Machine-learning estimates, not calculations

[ML-predicted HSE06] 4H-SiC [P63mc], Bi–Cl defect pair (BiC–ClC): complex binding energy (positive if bound) for Bi_C (q = -1) + Cl_C (q = 0) -> (Bi_C-Cl_C) (q = -1) = 0.61 eV
[surrogate HSE06] HfO2 [Pca21], Lu–vacancy defect pair (LuHf–VHf): complex binding energy (positive if bound) for neutral defects = 0.83 eV